Properties predicted by machine learning for materials that may not exist (not calculations):

rhombohedral tin ruthenium fluoride SnRuF6 (No. 148)
functional: ML-r²SCAN+U and HSE06
ion-clamped dielectric constant: 2.96

orthorhombic Zr2O3Te (No. 29)
functional: ML-r2SCAN
ion-clamped dielectric constant (r²SCAN): 7.51